Estimates, from a fitted model

# ML-estimated static permittivity; ML-estimated formation energy [eV/atom]; ML-estimated atomic volume [Å³/atom]; ML-estimated thermal conductivity [W m⁻¹ K⁻¹]
CuZrSb$_2$O$_8$, 14.5, -2.02, 11.8, 5.5
Sr$_2$ZrPtO$_6$, 21.8, -2.73, 13.0, 4.06
Ba$_2$PdTiO$_6$, 27.7, -2.56, 13.3, 3.24
Ba$_2$LuB$_8$PO$_{17}$, 7.2, -2.97, 11.6, 2.47
B$_{1.98}$In$_{0.02}$O$_3$ (Cmc2$_1$), 5.6, -2.65, 8.7, 10.4
SmTaTiS$_6$, 45.2, -1.56, 21, 1.48
LaGaCuO$_4$, 19.0, -2.42, 11.9, 3.77
Dy$_3$Y$_3$P$_8$Br$_6$O$_{26}$, 7.8, -2.95, 16.2, 2.44
Sr$_2$DyNbO$_6$, 28.8, -3.41, 14.1, 2.34
KCaBr$_3$ (potassium calcium bromide), 7.3, -2.27, 33, 0.98
Ca$_3$CoNb$_2$O$_9$, 25.7, -2.98, 12.0, 1.90
Zn$_3$FePd$_3$F$_{21}$, 6.6, -1.95, 12.2, 2.76
Be$_{0.38}$Mg$_{0.62}$O (Fm-3m), 9.8, -3.10, 8.5, 21.1
Mg$_2$B$_2$Se$_5$ (P-1), 8.4, -0.77, 21, 3.31
CaC$_2$O$_2$N$_2$ (calcium cyanate), 7.2, -1.28, 11.3, 4.41
TmAlAs$_2$O$_8$, 9.3, -2.50, 11.9, 4.39
Sr2Co0.97Zn0.03Si2O7, 8.4, -3.03, 13.9, 2.25
SrZrSiO5, 17.6, -3.52, 13.3, 2.85
CsNdTa$_2$O$_7$, 46.1, -3.18, 15.3, 1.33
Y2CdGe4O12, 9.8, -2.47, 13.4, 2.96
ErGe2SF5, 15.0, -2.63, 17.0, 1.05
Ba2TbNbCe0.0173Zr0.0007O6.04, 41.4, -3.41, 15.2, 2.48
As$_{0.3}$P$_{0.7}$, 14.5, -0.03, 20, 13.7
Ti4BaZn3O12, 134, -2.91, 11.0, 2.09